README: all listed values are machine-learned estimates of what the stated method would give and should not be cited as calculations or measurements. Some random noise has been added.

For interstitial N paired with interstitial Au in silicon, the ML-HSE06 pairing energy for neutral defects (positive if bound) is 1.4 eV.
For the binding energy for neutral pair from neutral constituents (positive if bound) of a pair made of a zinc interstitial and a silver interstitial (Znᵢ–Agᵢ) in diamond cubic Si, ML-HSE06 yields 0.5 eV.
Note on the B_i defect attached to a dopant-vacancy complex of composition BV in Ge (remark: all defects neutral): incremental interstitial binding energy with ML-HSE06 is about 5.7 eV.
For a vacancy of Si next to Be on Si's site in diamond cubic Si (Fd-3m), the E_bind (positive means attraction) for neutral defects at the ML-HSE06 level of theory is 1.4 eV.
In this work, the binding energy (positive if they attract) (between neutral defects) for the complex formed by yttrium substituting for silicon and gold substituting for silicon in zinc blende SiGe (ordered alloy) at the ML-HSE06 level is about 0.9 eV.
The predicted binding energy (positive if they attract) (between neutral defects) for the Agᵢ–Se_Ge complex in germanium, using ML-HSE06, is 0.69 eV.
The entry for the sulfur interstitial attached to a vacancy whose nearest neighbours include three Ge in silicon records the ML-HSE06 attachment energy (one extra neutral interstitial joining a neutral cluster, positive if bound) as 4.77 eV.
The binding energy Eb (neutral defects, positive = bound) obtained with ML-HSE06 for interstitial Mn adjacent to Al at a substitutional site (Mn_i–Al_Ge) in germanium (Ge) is 1.5 eV.
System: a single hydrogen interstitial added to the vacancy-dopant cluster ZnV in Ge; functional: ML-HSE06; neutral-interstitial binding energy: 2.08 eV.
ML-HSE06 | O at an interstitial site neighboring Br on a lattice site (Oᵢ–Br_Si) in silicon-I | E_bind (neutral defects, positive = bound) | about 1.6 eV
The ML-HSE06 data give the interstitial trapping energy (energy before capture minus energy after, neutral charge states throughout) for a cluster of three Sb substituted next to a vacancy in diamond-cubic Ge (Fd-3m) after capturing one hydrogen atom in an interstitial position as about 1.8 eV.
The binding energy (positive if they attract) (between neutral defects) that ML-HSE06 assigns to F on Ge's site next to Zr on Si's site in zinc-blende SiGe (F-43m, an ordered alloy) is 2.8 eV.
